Properties predicted by machine learning (not first-principles results)

AuS (gold sulfide) in Imma, (013) surface, from the bulk band edges by ML-r2SCAN+rVV10 -> IP 5.73 eV
Li2SrCrN3 (lithium strontium chromium nitride) in Pbca, (110) surface by ML-r²SCAN -> IP 2.06 eV
NiAgVO4 in Cmcm, (010) surface by an ML model of the study of adsorption in HSE06+D4 (starting from r2SCAN's structures) -> energy of adsorption of oxygen from D4-corrected HSE06 3.27 eV
HfZr2Si6 in Cmcm, (011) surface by ML-r²SCAN -> surface energy γ 1.49 J m⁻²
SrSn0.25Ti0.75O3/Ba0.5Ca0.5HfO3 grown on KTaO3(001) by an ML model of a dielectric-dependent hybrid + spin-orbit coupling (remark: this method failed a lab check) -> valence-band edge of SrSn0.25Ti0.75O3 above that of Ba0.5Ca0.5HfO3 0.44 eV
In0.75Ga0.25As/Al0.375Ga0.625As0.1875Sb0.8125 grown on GaSb(001) by ML-HSE06 + spin-orbit coupling (remark: this method failed a lab check) -> conduction-band edge of Al0.375Ga0.625As0.1875Sb0.8125 above that of In0.75Ga0.25As 1.02 eV
MgZnTe2 (magnesium zinc telluride) in P-4m2, Zn monovacancy (VZn), growth conditions giving the lowest defect formation energy by ML-r2SCAN+rVV10 with HSE06 band edges (remark: further charges may be stable) -> formation energy with the Fermi level at midgap 0.96 eV
Sc(0001) on IrSi(011) (MnP structure) by ML-r2SCAN+rVV10 (remark: this method failed a lab check) -> ideal work of separation 4.23 J m⁻²